Estimated by a model fitted to DFT

surrogate r²SCAN+rVV10 gives the rhombohedral Sr2NBr(0001)/orthorhombic Rb2P3(111) interface a work of separation of 0.3 J/m².

surrogate r²SCAN+rVV10 gives the rhombohedral Ni3C(10-14)/orthorhombic Pd3S(001) interface a work of separation of 3.4 J/m².

surrogate r²SCAN+rVV10 predicts that Pm-3m YPt3(100) on I4/m Nb4N5(100) has a work of separation of 2.9 J/m².

surrogate r²SCAN+rVV10 predicts that the MgCu2-type NdPt2(111)/fcc Cu(111) interface has a work of separation of 2.9 J/m².

surrogate r²SCAN+rVV10 predicts that the Re(0001)–polar orthorhombic hafnia-type HfO2(210) interface (remark: this method failed a lab check: a work of adhesion's change between two substrates) has a work of separation of 1.8 J/m².

surrogate r²SCAN+rVV10 predicts that the trigonal Ta2C(0001)/cubic GaAs(111)A interface (remark: this method failed a lab check: work of separation) has a work of separation of 2.8 J/m².

surrogate r²SCAN+rVV10 gives F-43m AlSb(110) on C2/m Al2O3(100) a work of separation of 0.2 J/m².

surrogate r²SCAN+rVV10 predicts that the hexagonal VB2(10-11)/tetragonal TiAl3(001) interface has a work of separation of 3.9 J/m².